Sr4Eu4GaCuAg2 (P4/mmm, No. 123) by ML-r2SCAN+rVV10 → average acoustic velocity 1.71 km/s